Estimates from a network trained on simulations (not first-principles results):

ScPt3/GaSb (110) interface
functional: ML-r2SCAN
interfacial energy: 0.38 J/m^2

MoB/ZnSe (001) interface
functional: ML-r2SCAN
interfacial energy: 2.02 J/m^2